ML-r2SCAN gives NbIr (space group #221) a CIE 1976 lightness of 77.9.
ML-r2SCAN gives Gd$_4$Ni$_3$Bi$_8$ (space group #115) a CIE 1976 lightness of 75.1.
ML-r2SCAN gives LaSc2Zn (space group P4/mmm) a CIE 1976 lightness of 81.9.
ML-r2SCAN predicts that Ta$_2$Cr$_3$Pd$_6$Sn (space group #164) has a CIE 1976 lightness of 78.8.
ML-r2SCAN gives GeIr$_2$P (space group #63) a CIE 1976 lightness of 73.1.
ML-r2SCAN predicts that La$_2$MgTa$_3$PdPt$_2$ (space group #2) has a CIE 1976 lightness of 78.8.
ML-r2SCAN gives Mo3O (space group P-31m) a CIE 1976 lightness of 80.4.
ML-r2SCAN gives Y5ZrAl6 (space group C2/m) a CIE 1976 lightness of 81.5.
ML-r2SCAN predicts that Hf$_6$CuSb$_2$ (space group #189) has a CIE 1976 lightness of 76.8.
ML-r2SCAN gives YPt$_2$In$_7$ (space group #139) a CIE 1976 lightness of 83.3.
ML-r2SCAN predicts that Hf4AlP (space group I422) has a CIE 1976 lightness of 74.7.
ML-r2SCAN gives As$_3$Al$_2$ (space group #139) a CIE 1976 lightness of 66.2.
ML-r²SCAN+rVV10 predicts that Tb$_3$GaGe$_3$Te$_2$S$_3$ (space group #12) has a CIE 1976 lightness of 68.9.
ML-r2SCAN predicts that MgCo$_5$Ga$_4$ (space group #123) has a CIE 1976 lightness of 76.3.
ML-r2SCAN predicts that Y4InGa3Ru4Au6 (space group Pm) has a CIE 1976 lightness of 78.5.
ML-r2SCAN predicts that Ca$_2$ZrIr$_4$Ga$_3$ (space group #115) has a CIE 1976 lightness of 76.3.
ML-r2SCAN gives Ca$_2$Cu$_6$Sb$_5$ (space group #139) a CIE 1976 lightness of 75.5.
ML-r2SCAN predicts that RhIr$_6$Pt (space group #123) has a CIE 1976 lightness of 90.5.
ML-r2SCAN gives Ta$_3$VMo$_4$ (space group #123) a CIE 1976 lightness of 78.4.
ML-r2SCAN predicts that CaScPt2Ga (space group I-4m2) has a CIE 1976 lightness of 70.6.
ML-r2SCAN predicts that Ba$_3$Ca$_2$Mg$_2$Pd$_2$Au$_2$ (space group #12) has a CIE 1976 lightness of 80.2.
ML-r2SCAN gives In$_3$Ni$_{12}$Pb$_9$O$_{13}$ (space group #221) a CIE 1976 lightness of 67.2.
ML-r2SCAN gives Sr$_4$Te$_3$Au$_{16}$Se (space group #216) a CIE 1976 lightness of 74.3.
ML-r2SCAN predicts that TlMnTe$_2$ (space group #119) has a CIE 1976 lightness of 62.5.
ML-r2SCAN predicts that HfTh$_2$IrCu$_2$As$_3$ (space group #38) has a CIE 1976 lightness of 73.4.
ML-r2SCAN predicts that Rh2Al5 (space group C2/c) has a CIE 1976 lightness of 76.2.
ML-r2SCAN predicts that FeCu$_4$F$_{12}$ (space group #204) has a CIE 1976 lightness of 43.4.
ML-r2SCAN predicts that MoPd$_{12}$Al$_3$ (space group #77) has a CIE 1976 lightness of 83.9.
ML-r2SCAN gives Mn$_2$NiSn$_2$ (space group #15) a CIE 1976 lightness of 79.3.
ML-r2SCAN gives Ni$_2$Mg$_2$CuAu$_2$Pt (space group #115) a CIE 1976 lightness of 81.2.
ML-r2SCAN gives Ca3Mn3Zn9Bi (space group Cm) a CIE 1976 lightness of 81.9.
ML-r2SCAN gives Ta$_3$TiAl$_9$Si$_3$W$_2$ (space group #20) a CIE 1976 lightness of 75.8.